formula  theory  remark  interfacial work of separation [J m-2]
KF (100) deposited on cubic GaN (111)A  ML-r2SCAN+rVV10  this method failed a lab check  1.00